Estimated by a model fitted to DFT

Crystal; Symmetry; Case; Method; Result
rhombohedral LaAlO3; -; Ga-Lu pair (Ga_{Al}–Lu_{Al}); estimated HSE; binding energy Eb (> 0 is attractive) for Ga_{Al}^{0} + Lu_{Al}^{1+} ⇌ (Ga_{Al}-Lu_{Al})^{1+} 0.09 eV
hexagonal GeO2; -; F-Mg pair (F_{O}–Mg_{Ge}); ML-predicted HSE; binding energy Eb (> 0 is attractive) for F_{O}^{1+} + Mg_{Ge}^{1-} ⇌ (F_{O}-Mg_{Ge})^{0} 2.17 eV
c-Si; -; As-Mn pair (As_{Si}–Mn_{i}); ML-HSE; binding energy Eb (> 0 is attractive) for n-type limit, EF = Ec 0.36 eV
alpha-quartz SiO2; -; Ag-Be pair (Ag_{Si}–Be_{Si}); ML-predicted HSE; binding energy Eb (> 0 is attractive) for Ag_{Si}^{0} + Be_{Si}^{0} ⇌ (Ag_{Si}-Be_{Si})^{0} 2.46 eV
zinc blende GaAs; F-43m; H-H pair (H_{i}–H_{i}); ML-estimated HSE; binding energy Eb (> 0 is attractive) for H_{i}^{1-} + H_{i}^{1+} ⇌ (H_{i}-H_{i})^{0} 1.89 eV
cubic diamond (C); -; Sn-F pair (Sn_{C}–F_{i}); ML-HSE; binding energy Eb (> 0 is attractive) for Sn_{C}^{0} + F_{i}^{1-} ⇌ (Sn_{C}-F_{i})^{1-} 0.04 eV
hexagonal BN; -; Be-Sb pair (Be_{B}–Sb_{B}); ML-estimated HSE; binding energy Eb (> 0 is attractive) for Be_{B}^{1-} + Sb_{B}^{1+} ⇌ (Be_{B}-Sb_{B})^{0} 1.21 eV
4H-SiC; -; N-Be pair (N_{Si}–Be_{i}); ML-HSE; binding energy Eb (> 0 is attractive) for neutral pair from neutral constituents 2.34 eV
zinc-blende ZnSe; F-43m; Cl on Se's site next to Ga on Zn's site; ML-estimated HSE; binding energy Eb (> 0 is attractive) for p-type limit, EF = Ev -0.38 eV
wurtzite GaN; -; Se-Ni pair (Se_{N}–Ni_{i}); ML-predicted HSE; binding energy Eb (> 0 is attractive) for p-type limit, EF = Ev -1.08 eV
alpha-SnO; P4/nmm; C on Sn's site next to N on O's site; ML-estimated HSE; binding energy Eb (> 0 is attractive) for n-type limit, EF = Ec 0.47 eV
periclase (MgO); -; N-Cr pair (N_{O}–Cr_{i}); ML-estimated HSE; binding energy Eb (> 0 is attractive) for neutral pair from neutral constituents 3.7 eV
β-Ga2O3; C2/m; La on Ga's site next to Mo on Ga's site; ML-HSE; binding energy Eb (> 0 is attractive) for La_{Ga}^{0} + Mo_{Ga}^{1+} ⇌ (La_{Ga}-Mo_{Ga})^{1+} 0.11 eV
tetragonal strontium titanium trioxide; -; potassium-on-titanium substitution neighboring a sodium interstitial defect; ML-HSE; binding energy Eb (> 0 is attractive) for K_{Ti}^{3-} + Na_{i}^{1+} ⇌ (K_{Ti}-Na_{i})^{2-} 0.23 eV
monoclinic HfO2; P21/c; Re-Sr pair (Re_{Hf}–Sr_{Hf}); estimated HSE; binding energy Eb (> 0 is attractive) for Re_{Hf}^{3+} + Sr_{Hf}^{0} ⇌ (Re_{Hf}-Sr_{Hf})^{3+} 0.21 eV
B3 AlAs; -; Ba-C pair (Ba_{Al}–C_{As}); ML-estimated HSE; binding energy Eb (> 0 is attractive) for neutral pair from neutral constituents 1.39 eV
Si2N2O; Cmc21; B on Si's site next to Ti on Si's site; surrogate HSE; binding energy Eb (> 0 is attractive) for n-type limit, EF = Ec -0.89 eV
beta-Si3N4; -; Be-Na pair (Be_{Si}–Na_{Si}); ML-HSE; binding energy Eb (> 0 is attractive) for Be_{Si}^{1-} + Na_{Si}^{1-} ⇌ (Be_{Si}-Na_{Si})^{2-} 0.78 eV
wurtzite AlN; P63mc; Mn-Mn pair (Mn_{Al}–Mn_{Al}); ML-HSE; binding energy Eb (> 0 is attractive) for neutral pair from neutral constituents 0.52 eV
zircon-type ZrSiO4; -; Mn-F pair (Mn_{Zr}–F_{i}); ML-HSE; binding energy Eb (> 0 is attractive) for Mn_{Zr}^{0} + F_{i}^{1-} ⇌ (Mn_{Zr}-F_{i})^{1-} 0.5 eV
CuAu-I ordered InGaAs2; P-4m2; Sr-vacancy pair (Sr_{Ga}–V_{Ga}), ordered arrangement of the alloy atoms; estimated HSE; binding energy Eb (> 0 is attractive) for neutral pair from neutral constituents 1.04 eV
2H-MoS2; P63/mmc; Y-O pair (Y_{Mo}–O_{i}); surrogate HSE; binding energy Eb (> 0 is attractive) for Y_{Mo}^{1-} + O_{i}^{0} ⇌ (Y_{Mo}-O_{i})^{1-} 0.37 eV
bixbyite Sc2O3; -; Re-Zr pair (Re_{Sc}–Zr_{Sc}); ML-predicted HSE; binding energy Eb (> 0 is attractive) for neutral pair from neutral constituents 0.7 eV
zinc-blende GaP; F-43m; Te on P's site next to interstitial Cu; surrogate HSE; binding energy Eb (> 0 is attractive) for Te_{P}^{1+} + Cu_{i}^{1-} ⇌ (Te_{P}-Cu_{i})^{0} 0.65 eV
zinc blende InP; F-43m; Fe-Cl pair (Fe_{In}–Cl_{i}); estimated HSE; binding energy Eb (> 0 is attractive) for Fe_{In}^{1-} + Cl_{i}^{1+} ⇌ (Fe_{In}-Cl_{i})^{0} 0.99 eV
cuprite Cu2O; -; In-vacancy pair (In_{Cu}–V_{O}); ML-HSE; binding energy Eb (> 0 is attractive) for In_{Cu}^{0} + V_{O}^{0} ⇌ (In_{Cu}-V_{O})^{0} 0.42 eV
zinc blende CdTe; F-43m; Br-Na pair (Br_{Te}–Na_{Cd}); surrogate HSE; binding energy Eb (> 0 is attractive) for neutral pair from neutral constituents 2.25 eV
A-type La2O3; -; Al-P pair (Al_{La}–P_{La}); ML-estimated HSE; binding energy Eb (> 0 is attractive) for Al_{La}^{0} + P_{La}^{3-} ⇌ (Al_{La}-P_{La})^{3-} 0.33 eV
zinc blende SiGe; -; As-In pair (As_{Si}–In_{Ge}), ordered arrangement of the alloy atoms; estimated HSE; binding energy Eb (> 0 is attractive) for n-type limit, EF = Ec 0.65 eV
α-Al2O3; R-3c; S-Sn pair (S_{O}–Sn_{Al}); ML-predicted HSE; binding energy Eb (> 0 is attractive) for n-type limit, EF = Ec 0.58 eV
c-BAs; -; P-vacancy pair (P_{B}–V_{B}); ML-predicted HSE; binding energy Eb (> 0 is attractive) for P_{B}^{1+} + V_{B}^{2-} ⇌ (P_{B}-V_{B})^{1-} 2.28 eV
cubic In2O3; -; Co-O pair (Co_{i}–O_{i}); ML-estimated HSE; binding energy Eb (> 0 is attractive) for Co_{i}^{1+} + O_{i}^{0} ⇌ (Co_{i}-O_{i})^{1+} 1.08 eV